Estimates for ideal, clean interfaces

- Pm-3m PdCu3(100) on Fd-3m ZnAl2O4(100): ML-predicted r2SCAN+rVV10 (remark: this method failed a lab check: work of separation) work of separation 1.79 J/m²